- Cu3PdO3 (space group R-3, rhombohedral), paired Pd-on-Cu and Cu-on-Pd antisites, charge: 0: ML-r²SCAN+U energy to exchange two nearby atoms 0.82 eV